Machine-learning estimates, not calculations

{"formula": "wurtzite GaN", "sg": "P63mc", "case": "Sc on Ga's site next to W on Ga's site", "xc": "surrogate HSE06 hybrid DFT", "binding energy (positive if they attract) (Sc_Ga(0) + W_Ga(+3) → Sc_Ga–W_Ga(+3)) [eV]": 0.08}
{"formula": "rocksalt magnesium oxide", "case": "Fe at an interstitial site paired with Mg-site Al", "xc": "surrogate HSE06 hybrid DFT", "binding energy (positive if they attract) (Fermi level at the conduction band's bottom) [eV]": 0.43}